Machine-learning estimates, not calculations

ML-predicted r2SCAN+rVV10 run on Ti5Si3(10-10) on Nb3Ge(100) finished: work per unit area to separate the interface into two free surfaces = 3.96 J/m²
ML-predicted r2SCAN+rVV10 run on BaNb4O6(100) on Mo2N(100) finished: work per unit area to separate the interface into two free surfaces = 4.39 J/m²
ML-predicted r2SCAN+rVV10 run on V3S(110) on Li(110) finished: work per unit area to separate the interface into two free surfaces = 1.57 J/m²
ML-predicted r2SCAN+rVV10 run on P63/mmc CaIn2P2(10-12) on Immm RbO(001) finished: work per unit area to separate the interface into two free surfaces = 0.42 J/m²
ML-predicted r2SCAN+rVV10 run on P6/mmm YCu5(0001) on P-3m1 Er2O2Se(0001) (remark: this method failed a lab check: work of separation) finished: work per unit area to separate the interface into two free surfaces = 1.55 J/m²
ML-predicted r2SCAN+rVV10 run on Ti2AlN(0001) on ScAlO3(100) (remark: this method failed a lab check: work of separation) finished: work per unit area to separate the interface into two free surfaces = 2.79 J/m²
ML-predicted r2SCAN+rVV10 run on TiAl(101) coating on WSi2(101) (remark: this method has passed no lab check, and failed one on pairs that react) finished: reversible work per unit area to separate the interface into two free surfaces = 3.45 J/m²
ML-predicted r2SCAN+rVV10 run on Al(111) on ReB2(10−10) (rhenium diboride structure) (remark: this method has passed no lab check, and failed one on pairs that react) finished: reversible work per unit area to separate the interface into two free surfaces = 3.5 J/m²